| formula | space group | system | theory | remark | transition level above valence band (+1/0) [eV] |
|---|---|---|---|---|---|
| trigonal PbCs2F6 | P-3m1, no. 164 | V_Pb center | ML-HSE06 hybrid DFT | further charges may be stable | 2.4 |